Estimates for ideal, clean interfaces

Compound; Functional; Remark; W_sep [J/m2]
CrB(010)/LaSb(100) interface; ML-estimated r2SCAN+rVV10; -; 2.32
R-3m RbLaS2(10-14) on P-3m1 ZrS2(0001); ML-estimated r2SCAN+rVV10; -; 0.39
Ir4Si5(001)/ZrTe3(10-1) interface; ML-estimated r2SCAN+rVV10; -; 1.3
Im-3m Li(100) on Fd-3m C(100); ML-estimated r2SCAN+rVV10; this method failed a lab check: work of separation; 3.42
LuPd(100)/FePt(001) interface; ML-estimated r2SCAN+rVV10; -; 3.74
ε-GaSe(0001)/Li2Te(110) interface; ML-estimated r2SCAN+rVV10; -; 0.21
Cu(111) on Si-ended CoSi(111) (FeSi structure); ML-estimated r2SCAN+rVV10; this method has passed no lab check, and failed one on pairs that react; 3.19
SrTl(100)/LiH(100) interface; ML-estimated r2SCAN+rVV10; this method failed a lab check: work of separation; 0.5
P-3m1 HfSe2(0001) on F-43m BP(110); ML-estimated r2SCAN+rVV10; -; 0.29
PtSn(10-10)/Dy(0001) interface; ML-estimated r2SCAN+rVV10; -; 2.91
P63/mmc Zn(0001) on Fm-3m NbN(100); ML-estimated r2SCAN+rVV10; -; 1.25
TiSi2(001) (C54 type)/Rh(001) interface; ML-estimated r2SCAN+rVV10; this method has passed no lab check, and failed one on pairs that react; 5.34
Ti3AlC2(0001)/CoSi(111) interface; ML-estimated r2SCAN+rVV10; -; 4.81
HfB2(11-20)/Ag2ZnSnS4(001) interface; ML-estimated r2SCAN+rVV10; this method failed a lab check: work of separation; 1.8
Au(100)/TiO2(110) (P4_2/mnm) interface; ML-estimated r2SCAN+rVV10; this method failed a lab check: work of separation; 0.61
Hf2Ge(101)/NiSi2(111) interface; ML-estimated r2SCAN+rVV10; -; 2.9